{"compound": "F2OSn", "space_group": "Pca2_1, #29", "system": "Cl atom occupying an O lattice site", "method": "ML-DFT-HSE06", "remark": "further charges may be stable", "E(1+/0) - E_VBM [eV]": 3.7}
{"compound": "ordered In0.75Sc0.25N", "space_group": "I-43m, #217", "system": "(110) slab", "method": "an ML model of the study of adsorption in HSE06 (starting from r2SCAN's structures)", "ΔE_H* (HSE06) [eV]": -1.3}
{"compound": "Mg2Pd5Pt2Re2Y2", "space_group": "P-4, #81", "method": "ML-DFT-r2SCAN", "unscreened plasma frequency [eV]": 3.0}
{"compound": "Fe3Ge2O8", "space_group": "Cc, #9", "method": "ML-r2SCAN+U and HSE06", "low-frequency dielectric constant": 14}
{"compound": "intermetallic Mg9Ag8Sn2Pd", "space_group": "P-1, #2", "method": "ML-DFT-r2SCAN", "enthalpy of formation [eV/atom]": -0.2}
{"compound": "amorphous (In2O3)0.389(HfO2)0.236(GeO2)0.194(WO3)0.181", "method": "ML-r2SCAN+rVV10", "remark": "a learned potential made the glass", "mass density [g/cm^3]": 7.0}
{"compound": "amorphous Ni47La28Zr17Hf8 oxide", "method": "ML-r2SCAN with HSE06's shift", "remark": "a learned potential made the glass; this method failed a lab check", "predicted Tauc-plot optical bandgap [eV]": 4.5}
{"compound": "CTeTi6", "space_group": "R-3m, #166", "method": "ML-DFT-r2SCAN", "compression modulus [GPa]": 128}
{"compound": "RbPbHgBr5 (rubidium lead mercury bromide)", "space_group": "C2/c, #15", "method": "ML-r2SCAN+rVV10", "enthalpy of formation [eV/atom]": -1.1}
{"compound": "intermetallic ScMgCu4Zn2", "space_group": "P4/mmm, #123", "method": "ML-DFT-r2SCAN", "enthalpy of formation [eV/atom]": -0.2}
{"compound": "NaCdGaAs2 (sodium cadmium gallium arsenide)", "space_group": "Pnma, #62", "system": "(100) slab", "method": "ML-r2SCAN+rVV10", "IP [eV]": 3.6}
{"compound": "1L antimonene/gallium (010)", "method": "ML-r2SCAN+rVV10", "ideal work of separation (unrelaxed) [J/m²]": 1.0}